Machine-learning estimates, not calculations

Within surrogate r2SCAN+rVV10, SmRh (100) covered by MoSi₂ (101) is found to have a work of separation of 4.42 J/m².

Within surrogate r2SCAN+rVV10, Pm-3m VRh3(100) on I-4 Zr3Te(100) is found to have a work of separation of 3.72 J/m².

Within surrogate r2SCAN+rVV10, CoSn₂ (100) covered by Pd₃S (110) is found to have a work of separation of 2.71 J/m².

Within surrogate r2SCAN+rVV10, P63/mmc TaS2(0001) on R-3m MgCN2(11-20) (remark: this method failed a lab check: work of separation) is found to have a work of separation of 0.37 J/m².

Within surrogate r2SCAN+rVV10, TaN (11-20) (P-62m) covered by Ta₂C (01-11) is found to have a work of separation of 3.78 J/m².

Within surrogate r2SCAN+rVV10, NaRhO₂ (0001) covered by MoP (10-10) (remark: this method failed a lab check: work of separation) is found to have a work of separation of 1.09 J/m².

Within surrogate r2SCAN+rVV10, LaBi (100) covered by LaPt₂ (110) is found to have a work of separation of 1.69 J/m².

Within surrogate r2SCAN+rVV10, HgIn (10-14) covered by Pt₂Ge₃ (100) is found to have a work of separation of 2.09 J/m².